Estimated by a model fitted to DFT

{"formula": "beta-gallium oxide", "case": "C–vacancy defect pair (C_O–V_Ga)", "xc": "ML-predicted HSE06 hybrid DFT", "remark": "shallow levels aren't counted", "(+/−) defect level above the top of the valence band [eV]": 3.42}
{"formula": "4H-silicon carbide", "sg": "P6_3mc", "case": "As–Te defect pair (As_Si–Te_C)", "xc": "estimated HSE06 hybrid DFT", "remark": "shallow levels aren't counted", "(3+/+) defect level above the top of the valence band [eV]": 1.55}
{"formula": "wurtzite GaN", "sg": "P63mc", "case": "interstitial Cu next to interstitial Ga", "xc": "surrogate HSE06 hybrid DFT", "remark": "shallow levels aren't counted", "(4+/2+) defect level above the top of the valence band [eV]": 1.19}
{"formula": "m-hafnium oxide", "case": "F–La defect pair (F_O–La_Hf)", "xc": "ML-predicted HSE06 hybrid DFT", "remark": "shallow levels aren't counted", "(+/0) defect level above the top of the valence band [eV]": 0.51}
{"formula": "beta-silicon nitride", "case": "Na–Sb defect pair (Na_Si–Sb_Si)", "xc": "ML-HSE06 hybrid DFT", "remark": "shallow levels aren't counted", "(2−/4−) defect level above the top of the valence band [eV]": 4.86}
{"formula": "tetragonal rutile tin dioxide", "case": "Be–In defect pair (Be_Sn–In_Sn)", "xc": "estimated HSE06 hybrid DFT", "remark": "shallow levels aren't counted", "(2−/3−) defect level above the top of the valence band [eV]": 2.06}
{"formula": "baddeleyite (zirconia)", "case": "Ga–Hf defect pair (Ga_O–Hf_Zr)", "xc": "ML-HSE06 hybrid DFT", "remark": "shallow levels aren't counted", "(+/0) defect level above the top of the valence band [eV]": 2.9}
{"formula": "HZO", "sg": "Pc", "case": "Ag–C defect pair (Ag_Hf–C_Zr), long-range-ordered alloy", "xc": "estimated HSE06 hybrid DFT", "remark": "shallow levels aren't counted", "(3−/5−) defect level above the top of the valence band [eV]": 4.81}
{"formula": "zincblende zinc telluride", "case": "Cl–Li defect pair (Cl_i–Li_i)", "xc": "ML-predicted HSE06 hybrid DFT", "remark": "shallow levels aren't counted", "(2+/0) defect level above the top of the valence band [eV]": 0.19}
{"formula": "bixbyite In2O3", "sg": "Ia-3", "case": "Ga on In's site next to a vacancy of In", "xc": "estimated HSE06 hybrid DFT", "remark": "shallow levels aren't counted", "(+/0) defect level above the top of the valence band [eV]": 0.94}
{"formula": "cuprous oxide", "sg": "Pn-3m", "case": "S–Ni defect pair (S_O–Ni_i)", "xc": "ML-predicted HSE06 hybrid DFT", "remark": "shallow levels aren't counted", "(2+/+) defect level above the top of the valence band [eV]": 0.16}
{"formula": "zincblende gallium antimonide", "case": "vacancy–Cu defect pair (V_Ga–Cu_i)", "xc": "surrogate HSE06 hybrid DFT", "remark": "shallow levels aren't counted", "(0/−) defect level above the top of the valence band [eV]": 0.07}
{"formula": "cubic boron arsenide", "case": "As–K defect pair (As_B–K_i)", "xc": "surrogate HSE06 hybrid DFT", "remark": "shallow levels aren't counted", "(2+/+) defect level above the top of the valence band [eV]": 0.57}
{"formula": "cubic indium phosphide", "sg": "F-43m", "case": "Si–F defect pair (Si_P–F_i)", "xc": "ML-estimated HSE06 hybrid DFT", "remark": "shallow levels aren't counted", "(0/2−) defect level above the top of the valence band [eV]": 0.92}
{"formula": "argutite (germanium dioxide)", "case": "Al–Cu defect pair (Al_Ge–Cu_i)", "xc": "ML-HSE06 hybrid DFT", "remark": "shallow levels aren't counted", "(+/0) defect level above the top of the valence band [eV]": 2.34}
{"formula": "zincblende SiGe", "case": "Bi–C defect pair (Bi_Si–C_i), long-range-ordered alloy", "xc": "ML-HSE06 hybrid DFT", "remark": "shallow levels aren't counted", "(+/0) defect level above the top of the valence band [eV]": 0.56}
{"formula": "quartz (silica)", "sg": "P3_221", "case": "As–O defect pair (As_O–O_i)", "xc": "surrogate HSE06 hybrid DFT", "remark": "shallow levels aren't counted", "(−/3−) defect level above the top of the valence band [eV]": 6.46}
{"formula": "IGZO", "sg": "P2/m", "case": "Cd–vacancy defect pair (Cd_Zn–V_In), long-range-ordered alloy", "xc": "ML-predicted HSE06 hybrid DFT", "remark": "shallow levels aren't counted", "(0/2−) defect level above the top of the valence band [eV]": 1.39}
{"formula": "magnesium oxide", "sg": "Fm-3m", "case": "Cu–H defect pair (Cu_i–H_i)", "xc": "ML-HSE06 hybrid DFT", "remark": "shallow levels aren't counted", "(0/2−) defect level above the top of the valence band [eV]": 6.39}
{"formula": "wurtzite beryllium oxide", "case": "Mg–Zr defect pair (Mg_Be–Zr_Be)", "xc": "estimated HSE06 hybrid DFT", "remark": "shallow levels aren't counted", "(+/0) defect level above the top of the valence band [eV]": 6.09}
{"formula": "cubic gallium arsenide", "case": "Ag–Zn defect pair (Ag_Ga–Zn_Ga)", "xc": "ML-HSE06 hybrid DFT", "remark": "shallow levels aren't counted", "(0/−) defect level above the top of the valence band [eV]": 0.12}
{"formula": "anatase TiO2", "sg": "I41/amd", "case": "Ge on Ti's site next to interstitial Cu", "xc": "ML-estimated HSE06 hybrid DFT", "remark": "shallow levels aren't counted", "(2+/+) defect level above the top of the valence band [eV]": 2.08}
{"formula": "diamond-cubic germanium", "sg": "Fd-3m", "case": "Ba–Zn defect pair (Ba_Ge–Zn_Ge)", "xc": "estimated HSE06 hybrid DFT", "remark": "shallow levels aren't counted", "(+/0) defect level above the top of the valence band [eV]": 0.13}
{"formula": "wurtzite AlN", "sg": "P63mc", "case": "Si on Al's site next to interstitial C", "xc": "ML-predicted HSE06 hybrid DFT", "remark": "shallow levels aren't counted", "(0/−) defect level above the top of the valence band [eV]": 3.32}